Estimated by a model fitted to DFT

Task: estimate the ML-r²SCAN+rVV10 result for WO2 (100) covered by Pt3Sn (111) (remark: this method has passed no lab check, and failed one on pairs that react).
Answer: work of separation 1.9 J/m²

Q: What does ML-r²SCAN+rVV10 give for a film of L21 Co2FeAl (110) on cubic Rb3AuO (110) (remark: this method failed a lab check: work of separation)?
A: The work of separation is 0.47 J/m².

Task: estimate the ML-r²SCAN+rVV10 result for a film of trigonal Ag2F (01-11) on hexagonal NbB2 (0001).
Answer: work of separation 3.23 J/m²

Task: estimate the ML-r²SCAN+rVV10 result for a film of rhombohedral Bi (0001) on rhombohedral RbErO2 (10-14) (remark: this method failed a lab check: work of separation).
Answer: work of separation 0.34 J/m²